These calculated values have been blurred a little, so none is exact.

The approximate HSE06 hybrid DFT number for the pairing energy for neutral defects (positive if bound) of N on C's site next to Si on C's site in 4H-SiC (P63mc) is about 0.22 eV.
For the (In_Ga + S_N) complex in gallium mononitride, the approximate HSE06 hybrid DFT pairing energy for neutral defects (positive if bound) is about -0.2 eV.
Our approximate HSE06 hybrid DFT estimate of the pairing energy for neutral defects (positive if bound) for the (Ga_Si + P_Si) complex in 4H-carborundum is about 3.5 eV.
For the (Ge_Zr + V_O) complex in monoclinic zirconium(IV) oxide (P2₁/c), the approximate HSE06 hybrid DFT pairing energy for neutral defects (positive if bound) is 2.4 eV.
For the (V_Cd + V_Cd) complex in cadmium(II) telluride (remark: v_Cd–v_Cd(0) can rearrange into a lower defect; the host may rearrange around v_Cd–v_Cd(0); v_Cd–v_Cd can rearrange into a lower defect), approximate HSE06 hybrid DFT gives the pairing energy for neutral defects (positive if bound) as 1.2 eV.
For the (V_O + V_O) complex in anatase titanium(IV) oxide, we find the approximate HSE06 hybrid DFT pairing energy for neutral defects (positive if bound) to be -0.41 eV.
In this work, the pairing energy for neutral defects (positive if bound) for C on O's site next to interstitial H in α-Al2O3 (R-3c) at the approximate HSE06 hybrid DFT level is 4.3 eV.
For the (Ca_Al + Zr_Al) complex in α-aluminum(III) oxide, the pairing energy for neutral defects (positive if bound) at the approximate HSE06 hybrid DFT level of theory is about 6.57 eV.
The approximate HSE06 hybrid DFT pairing energy for neutral defects (positive if bound) for Al on Si's site next to a vacancy of Si in 4H-SiC (P63mc) (remark: Al_Si–v_Si(0) can rearrange into a lower defect; Al_Si–v_Si can rearrange into a lower defect; v_Si can rearrange into a lower defect) is 0.3 eV.
For Mg on Ti's site next to interstitial H in rutile TiO2 (P42/mnm) (remark: sensitive to the host's soft mode), the pairing energy for neutral defects (positive if bound) expected from approximate HSE06 hybrid DFT is about 2.5 eV.
With exchange and correlation described by approximate HSE06 hybrid DFT, the pairing energy for neutral defects (positive if bound) for the (F_S + O_S) complex in 2H-moly disulfide (P6₃/mmc) is 0.3 eV.
The approximate HSE06 hybrid DFT pairing energy for neutral defects (positive if bound) for the (N_P + O_P) complex in gallium monophosphide is 0.2 eV.
What does approximate HSE06 hybrid DFT give for the pairing energy for neutral defects (positive if bound) of the (Mg_Zn + Sn_Zn) complex in zinc monoxide? -0.35 eV.
In the case of Zr on Al's site next to a vacancy of Al in wurtzite AlN (P63mc) (remark: v_Al can rearrange into a lower defect), the pairing energy for neutral defects (positive if bound) from approximate HSE06 hybrid DFT is 3.5 eV.
Within approximate HSE06 hybrid DFT, the pairing energy for neutral defects (positive if bound) for the (O_N + S_N) complex in gallium mononitride comes to about -0.55 eV.
Entry for the (Ga_In + Zr_In) complex in c-diindium trioxide: approximate HSE06 hybrid DFT pairing energy for neutral defects (positive if bound) = 0.26 eV.
The pairing energy for neutral defects (positive if bound) for the (P_Si + P_Si) complex in zinc-blende SiGe (alloy in an ordered configuration) (remark: P_Si–P_Si can rearrange into a lower defect; P_Si(+1) can rearrange into a lower defect), according to approximate HSE06 hybrid DFT, is -0.32 eV.
When the (Li_Ga + Hᵢ) complex in gallium mononitride is treated with approximate HSE06 hybrid DFT, the pairing energy for neutral defects (positive if bound) is 4.7 eV.
